Throughout this document, values are a machine-learned model's estimates of what the named functional would produce, not calculations or measurements. Some random noise has been added.

At the ML-estimated HSE06 level, the E_bind (neutral defects, energy cost of separating the pair) for a nitrogen–selenium defect pair (N_O–Se_O) in θ-Al₂O₃ (C2/m) is 0.3 eV.
We consider a vacancy of Zr next to Re on Si's site in ZrSiO4 (I41/amd), for which the ML-estimated HSE06 Eb for neutral defects (energy cost of separating the pair) is 5.2 eV.
In ML-estimated HSE06, the E_b (neutral defects, energy cost of separating the pair) associated with Se on O's site next to interstitial Al in monoclinic HfO2 (P21/c) is about 0.1 eV.
Next is the niobium-nickel pair (Nb_i–Ni_i) in A-lanthanum(III) oxide, where ML-estimated HSE06 puts the association energy for neutral defects (positive = bound) at 1.31 eV.
Checked the ML-estimated HSE06 E_b (neutral pair from neutral constituents, > 0 is attractive) for a Ge_Y-Au_i pair in cubic Y2O3 (Ia-3, No. 206) and got about 4.0 eV.
[ML-estimated HSE06] The association energy for neutral defects (positive if bound) for a Br–B defect pair (Br_{O}–Bᵢ) in anatase (TiO₂) is about -0.7 eV.
This section concerns gold at an interstitial site next to iron at an interstitial site in aluminum nitride, whose association energy for neutral pair from neutral constituents (isolated defects minus complex) in ML-estimated HSE06 is 2.77 eV.
For the E$_{b}$ (neutral defects, energy released on pairing) of the Ru–P complex (Ru$_{i}$–P$_{O}$) in tetragonal tin monoxide, ML-estimated HSE06 yields 1.38 eV.
According to ML-estimated HSE06, the pair binding energy (neutral pair from neutral constituents, positive = bound) for S on O's site next to interstitial Sc in cubic Y2O3 (Ia-3) equals 0.6 eV.
The ML-estimated HSE06 prediction for the binding energy (positive if they attract) (between neutral defects) of the O_i–Cl_i center in zircon (ZrSiO4) is 0.6 eV.
For a pair made of Pd on the Sr site and the Sc interstitial in tetragonal strontium titanium oxide, the complex binding energy (positive means attraction) for neutral pair from neutral constituents at the ML-estimated HSE06 level of theory is 4.6 eV.
ML-estimated HSE06 predicts the E$_{b}$ (> 0 is attractive) for neutral pair from neutral constituents for a nearest-neighbor $\mathrm{Fe_{i}}$–$\mathrm{Ca_{In}}$ pair in bixbyite In$_{2}$O$_{3}$ to be 3.0 eV.
Here the E_b (neutral pair from neutral constituents, energy released on pairing) for a molybdenum–lanthanum defect pair (Mo_i–La_Al) in aluminium arsenide (AlAs) is given by ML-estimated HSE06 as 0.66 eV.
